Approximate values: calculated results with some random noise added.

Approximate r²SCAN predicts the E_seg (relative to bulk Si₀.₅Ge₀.₅) for Al in place of Ge or Si at the interface of Si0.5Ge0.5 on Ge(001) (1.55×10¹⁴ per cm²) (remark: the alloy is an ordered stand-in) to be -0.3 eV.
We report the approximate HSE06 transition level ε(+2/0) measured from the VBM for a silicon–tin defect pair (Siᵢ–Sn_{Si}) in diamond cubic Si (Fd-3m) as about 0.6 eV.
In the approximate HSE06 description of phosphorus diffusing interstitially in 4H-SiC (q = -1), the Em in the (0 0 1) plane is 1.59 eV.
Note on GaSb/Al0.375Ga0.625As0.0625Sb0.9375 on GaSb(001): conduction band lineup (Al₀.₃₇₅Ga₀.₆₂₅As₀.₀₆₂₅Sb₀.₉₃₇₅ measured from GaSb) with approximate HSE06 + spin-orbit coupling is about 0.1 eV.
Modelling the Be-for-Ga or Be-for-In substitution at the heterointerface of In₀.₅Ga₀.₅As on (001)-oriented InP (1.43×10¹⁴ per cm²) with approximate r²SCAN, one finds that the E_seg (relative to bulk InP) is -0.24 eV.
Q: What is the approximate HSE06 binding energy Eb (P_{C}⁺¹ + Si_{C}⁺¹ → (P_{C}-Si_{C})⁺², > 0 is attractive) for a silicon–phosphorus defect pair (Si_{C}–P_{C}) in 4H-SiC? A: about -0.1 eV.
Result for a solid solution of boron in iridium at a temperature of 650 K, approximate r²SCAN level, grain-boundary segregation free energy ΔG_seg: about -1.7 eV.
Applied to a tantalum–scandium defect pair (Ta_{Hf}–Sc_{Hf}) in ferroelectric orthorhombic HfO₂ (remark: some electrons of Sc_Hf–Ta_Hf(-8) may be the host's own; Sc_Hf–Ta_Hf(-8) may not be converged; some electrons of Ta_Hf(-5) may be the host's own; Ta_Hf(-5) may not be converged), approximate HSE06 gives the binding energy Eb (Sc_{Hf}⁻¹ + Ta_{Hf}⁻⁵ + 2 e⁻ → (Sc_{Hf}-Ta_{Hf})⁻⁸, > 0 is attractive) as about -0.18 eV.
Question: For a silicon–sulfur defect pair (Si_{C}–S_{C}) in cubic C (Fd-3m), what is the lowest energy found at a separation of 3.56 Å relative to the nearest-neighbor pair (charge state +2) in approximate r²SCAN? Answer: -0.8 eV.
We report the approximate HSE06 binding energy Eb (neutral defects, > 0 is attractive) for Cl on S's site next to W on Mo's site in 2H-MoS2 (P63/mmc) as -0.12 eV.
The binding energy Eb (EF at midgap, > 0 is attractive) for a vacancy–vacancy defect pair (Vac_{Zn}–Vac_{O}) in wurtzite ZnO, according to approximate HSE06, is about 2.8 eV.
For a system consisting of the arsenic impurity occupying germanium site 2 in plane 2, surrounded by 4 Ge, at an amorphous Ti₀.₅₀Ge₀.₅₀ contact on germanium (sample 1), the approximate r2SCAN (VASP, unrelaxed) dopant segregation energy referenced to the bulk is about -0.22 eV.
